Approximate values from a learned model for known or invented materials (not first-principles results):

With ML-r2SCAN+rVV10 with HSE06 band edges, we obtain for the Ir (100)/ZnAl2Se4 (100) interface (remark: this method failed a lab check) an electron barrier of 2.14 eV.

Calculations on Cmcm CaAg(111) on Fm-3m K2S(111) with ML-r2SCAN+rVV10 with HSE06 band edges (remark: this method failed a lab check) yield an electron barrier of 0.25 eV.

Calculations on the MgAu (100)/AlF3 (0001) interface, lattice match 2 with ML-r2SCAN+rVV10 with HSE06 band edges (remark: this method failed a lab check) yield an electron barrier of 2.55 eV.

With ML-r2SCAN+rVV10 with HSE06 band edges, we obtain for I4/mcm Zr2Ni(101) on C2/c MgGeO3(110) (remark: this method failed a lab check) an electron barrier of 0.29 eV.

Calculations on the hexagonal Co (10-11)/orthorhombic BaTiO3 (010) interface with ML-r2SCAN+rVV10 with HSE06 band edges (remark: this method failed a lab check) yield an electron barrier of 0.17 eV.

With ML-r2SCAN+rVV10 with HSE06 band edges, we obtain for the AuZn (110)/La2Hf2O7 (110) interface (remark: this method failed a lab check) an electron barrier of 2.47 eV.

With ML-r2SCAN+rVV10 with HSE06 band edges, we obtain for I41md NbAs(101) on Pbcm PbO(100) (remark: this method failed a lab check) an electron barrier of 0.69 eV.

With ML-r2SCAN+rVV10 with HSE06 band edges, we obtain for the Ra (100)/CaTa4O11 (11-20) interface (remark: this method failed a lab check) an electron barrier of 0.52 eV.

With ML-r2SCAN+rVV10 with HSE06 band edges, we obtain for the Ti3AlN (111)/BaMg2As2 (0001) interface (remark: this method failed a lab check) an electron barrier of 0.23 eV.

With ML-r2SCAN+rVV10 with HSE06 band edges, we obtain for the Ag3Sn (100)/K3AuO (110) interface (remark: this method failed a lab check) an electron barrier of 0.74 eV.

With ML-r2SCAN+rVV10 with HSE06 band edges, we obtain for the Ti (0001)/BiOF (001) interface (remark: this method failed a lab check) an electron barrier of 1.07 eV.

Calculations on the NbSe2 (0001)/Ca4As2O (001) interface with ML-r2SCAN+rVV10 with HSE06 band edges (remark: this method failed a lab check) yield an electron barrier of 1.62 eV.

Calculations on the MoN (10-10)/BaS (100) interface with ML-r2SCAN+rVV10 with HSE06 band edges (remark: this method failed a lab check) yield an electron barrier of 0.62 eV.

Calculations on the HoTe (100)/RbHgF3 (100) interface with ML-r2SCAN+rVV10 with HSE06 band edges (remark: this method failed a lab check; 4f levels left out) yield an electron barrier of -0.24 eV.

Calculations on the ScSe (100)/InGaO3 (10-12) interface with ML-r2SCAN+rVV10 with HSE06 band edges (remark: this method failed a lab check) yield an electron barrier of -0.48 eV.

Calculations on the FeNi3 (111)/SrMg2N2 (10-11) interface with ML-r2SCAN+rVV10 with HSE06 band edges (remark: this method failed a lab check) yield an electron barrier of 1.82 eV.